Machine-learning estimates, not calculations

estimated r2SCAN+rVV10 predicts that ErMg(100)/CuAl(001) has a W_sep of 3.16 J m⁻².
estimated r2SCAN+rVV10 gives the Ir(111)–ZrN(001) interface (remark: this method has passed no lab check, and failed one on pairs that react) a W_sep of 3.76 J m⁻².
estimated r2SCAN+rVV10 predicts that Immm V3B4(110) on I4/mmm Pt2Si(101) has a W_sep of 3.1 J m⁻².
estimated r2SCAN+rVV10 gives the Cd(0001)–PtSi(210) interface (remark: this method has passed no lab check, and failed one on pairs that react) a W_sep of 1.55 J m⁻².
estimated r2SCAN+rVV10 predicts that Cmcm SrSn(001) on I-42d CuAlS2(101) (remark: this method failed a lab check: work of separation) has a W_sep of 1.32 J m⁻².
estimated r2SCAN+rVV10 gives Pnma Pt2Ge3(100) on P63/m LaBr3(10-10) (remark: this method failed a lab check: work of separation) a W_sep of 0.47 J m⁻².
estimated r2SCAN+rVV10 predicts that Ta(110)/Ti₂N(110) has a W_sep of 3.75 J m⁻².
estimated r2SCAN+rVV10 gives P42/mnm CoGa3(111) on P42/mnm FeGa3(111) (remark: this method failed a lab check: work of separation) a W_sep of 2.44 J m⁻².
estimated r2SCAN+rVV10 gives Zr₅Al₃C(101̄0)/MnSb(101̄0) a W_sep of 2.33 J m⁻².
estimated r2SCAN+rVV10 gives LaMg(110)/Fe₂B(101) a W_sep of 2.78 J m⁻².
estimated r2SCAN+rVV10 gives Pm-3m LuPd(110) on Fm-3m Li2Te(110) (remark: this method failed a lab check: work of separation) a W_sep of 1.12 J m⁻².
estimated r2SCAN+rVV10 predicts that ZrRu(100)/K₂PtCl₆(110) (remark: this method failed a lab check: work of separation) has a W_sep of 2.49 J m⁻².